Calculated results with some random noise added

Within approximate r²SCAN, interstitial antimony diffusion in cubic boron arsenide in F-43m (zinc-blende, q=+1) is found to have an E_mig for 3D diffusion of 3.09 eV.
Zn on Si's site next to interstitial Li in diamond cubic Si in Fd-3m was studied in approximate HSE, where its pair binding energy (Zn(Si)^-1 + Li(i)^+1 -> (Zn(Si)–Li(i))^0, positive if bound) equals 0.51 eV.
C on Ga's site next to Li on Ga's site in wurtzite GaN in P63mc was studied in approximate HSE, where its pair binding energy (EF at the CBM, positive if bound) equals 1.13 eV.
Within approximate HSE, a silicon antisite on the carbon site next to vanadium at the silicon position in 4H-silicon carbide is found to have a pair binding energy (Si(C)^0 + vanadium(Si)^0 -> (Si(C)–vanadium(Si))^0, positive if bound) of 1.07 eV.
Ag on Zn's site next to F on O's site in wurtzite ZnO in P63mc was studied in approximate HSE, where its pair binding energy (neutral defects, positive if bound) equals 2.6 eV.
Carbon at the boron position next to magnesium at the boron position in c-boron nitride was studied in approximate HSE, where its pair binding energy (C(B)^+1 + Mg(B)^0 -> (C(B)–Mg(B))^+1, positive if bound) equals 0.44 eV.
A gallium antisite on the arsenic site next to silicon at the arsenic position in gallium(III) arsenide was studied in approximate HSE, where its pair binding energy (Ga(As)^0 + Si(As)^-1 -> (Ga(As)–Si(As))^-1, positive if bound) equals 0.58 eV.
Lanthanum at the hafnium position next to scandium at the hafnium position in baddeleyite-type hafnium dioxide was studied in approximate HSE (remark: the host may rearrange around La_Hf–Sc_Hf(+1); a lower state of La_Hf–Sc_Hf(+1) may be missing; the host may rearrange around La_Hf(+1)), where its pair binding energy (La(Hf)^+1 + Sc(Hf)^0 -> (La(Hf)–Sc(Hf))^+1, positive if bound) equals 1.45 eV.
C on Ge's site next to interstitial H in diamond-cubic Ge in Fd-3m was studied in approximate HSE, where its pair binding energy (neutral defects, positive if bound) equals 1.72 eV.
Carbon at the aluminum position next to germanium at the aluminum position in sapphire (aluminium oxide) was studied in approximate HSE, where its (+1/0) donor level above the valence band equals 4.66 eV.
Within approximate HSE, titanium at the tungsten position in tungstenite (tungsten disulphide) in P63/mmc is found to have a (−1/−2) double acceptor level above the valence band of 0.75 eV.
A vacancy of Al next to interstitial H in wurtzite AlN in P63mc was studied in approximate HSE (remark: v_Al can rearrange into a lower defect), where its pair binding energy (V(Al)^-2 + H(i)^+1 -> (V(Al)–H(i))^-1, positive if bound) equals 3.92 eV.